Estimated by a model fitted to DFT

ML-predicted r²SCAN+rVV10 run on L10 NbIr (100)/rhombohedral ZnSnO₃ (112̄0) (remark: this method failed a lab check: work of separation) finished: work of separation = 3.51 J/m²
ML-predicted r²SCAN+rVV10 run on tetragonal Co₂B (110)/cubic KCl (100) (remark: this method failed a lab check: work of separation) finished: work of separation = 0.53 J/m²
ML-predicted r²SCAN+rVV10 run on Ta (110) deposited on WB (112) (remark: this method has passed no lab check, and failed one on pairs that react) finished: work of separation = 5.23 J/m²
ML-predicted r²SCAN+rVV10 run on bcc Mo (111)/orthorhombic ScSi (001) finished: work of separation = 3.68 J/m²
ML-predicted r²SCAN+rVV10 run on P-3m1 Ag2F(10-10) on Pnnm PtGe2(110) finished: work of separation = 1.63 J/m²
ML-predicted r²SCAN+rVV10 run on cubic CdTe (100)/orthorhombic BaCeO₃ (010) finished: work of separation = 0.85 J/m²
ML-predicted r²SCAN+rVV10 run on R-3m CaCN2(11-20) on P-3m1 HfSe2(0001) finished: work of separation = 0.37 J/m²
ML-predicted r²SCAN+rVV10 run on zircon-type CaCrO₄ (100)/hexagonal MoTe₂ (0001) finished: work of separation = 0.36 J/m²